Estimates, from a fitted model

For each compound: ML-estimated highest phonon frequency [cm⁻¹]; ML-estimated bulk modulus K [GPa]; ML-estimated Debye θ [kelvins]; ML-estimated atomic volume [Å³ per atom]; ML-estimated linear thermal expansion coefficient [10⁻⁶ K⁻¹]
Rb2Y2Ti3O10 is 843 110 480 13.25 11.1
YbBi2Au is 131 65 130 26.0 16.8
Tb3Fe4.5Cr0.5O12 is 724 170 510 11.74 8.0
Sr2Fe0.3Co0.7TeO6 is 747 140 410 12.55 10.8
C7H3BiNS5 is 3196 14 200 16.31 22.0
TmBr3O9 is 891 34 260 15.00 33.9
Ag2GeHgO4 is 741 80 180 14.83 6.8
Li4LaZnP3 is 424 54 450 17.28 16.8
Cs3ScBr6 is 224 13 130 39.8 32.8
Zn3MnSe4 is 234 61 250 23.5 7.8
Ca3Lu4O9 is 687 130 400 14.03 9.5
Cs2AgBiBr0.07Cl5.93 is 277 27 160 31.6 24.5
CaAl12C2 is 572 90 510 16.27 13.8
Na2CuO2 is 599 64 410 12.76 21.2
Cs4CdP2 is 339 15 120 43.4 29.8
AgFeP is 393 120 330 14.28 14.8
Sr2CdS3 (Pnma) is 286 54 270 25.2 13.5
Pb2Ru2Ta3 is 244 150 210 18.50 8.7
Li0.75Cs0.25CdSb is 272 32 200 27.1 21.5
Nb3Dy2Ge4 is 290 130 340 18.87 9.7
Ba(InTe2)2 is 191 22 150 37.3 16.2
K2MnH9 is 1955 18 350 12.16 30.3
Sr6Cd3B2Mo3O21 is 1167 100 360 13.51 11.2
BaHo0.02Eu1.98PdO5 is 620 130 320 14.36 10.3
HoAuC2 is 1432 130 280 14.85 9.4
MnFe6O8 is 580 170 470 10.31 10.7
EuBaNd2O5 is 549 100 340 16.55 11.4
Li2Ni(MoO4)2 is 920 80 440 11.35 15.9
PrAgS2O8 is 1197 66 330 13.09 13.5
Gd3AlCoS7 (P6_3, No. 173) is 456 68 290 20.6 10.8
Ba8Ge2IrO6 is 456 56 210 24.9 14.1
Tc2Ru2O11 is 944 36 300 13.68 17.8